Task: estimate the ML-r2SCAN meta-GGA result for Sr2CuO3 [P-1] (at 300 K).
Answer: lattice thermal conductivity κ_pure of isotopically pure material 7 W/(m K)

Q: What does ML-r2SCAN+rVV10 give for Rb2SrThBe3TeSe6 [P21/c] (at 300 K)?
A: The lattice thermal conductivity κ_pure of isotopically pure material is 0.9 W/(m K).

Task: estimate the ML-r2SCAN meta-GGA result for Ag3GaTe3 [P21/c].
Answer: average lattice thermal conductivity κL at room temperature without isotope scattering (Boltzmann transport equation, r2SCAN) 0.3 W/(m K)

Task: estimate the ML-r2SCAN+rVV10 result for Ba4CuAs3Se11 [I-4m2] (at 300 K).
Answer: lattice thermal conductivity κ_pure of isotopically pure material 0.4 W/(m K)

Q: What does ML-r2SCAN meta-GGA give for Ba2 Ge1 O4 [I4/mmm]?
A: The average lattice thermal conductivity κL at room temperature without isotope scattering (Boltzmann transport equation, r2SCAN) is 7 W/(m K).

Q: What does ML-r2SCAN meta-GGA give for Cs1 O2 Sc1 [Pbca]?
A: The average lattice thermal conductivity κL at room temperature without isotope scattering (Boltzmann transport equation, r2SCAN) is 1.3 W/(m K).

Q: What does ML-r2SCAN meta-GGA give for Ga1 La2 S6 Sc1 [P21/c] (300 K)?
A: The lattice thermal conductivity κ_pure of isotopically pure material is 1.8 W/(m K).

Task: estimate the ML-r2SCAN+rVV10 result for C4 N4 Pt1 Zn1 [P42/mcm] (300 K).
Answer: lattice thermal conductivity κ_pure of isotopically pure material 1.7 W/(m K)